Learned estimates of DFT results for real and hypothetical materials:

Formula	Space group	Functional	r2SCAN-calculated gap in the absence of spin-orbit effects [eV]
monoclinic K5Na6Ag5Cl16	P2, #3	ML-r2SCAN	2.93
orthorhombic Rb4AuI3	Cmmm, #65	ML-r2SCAN	3.77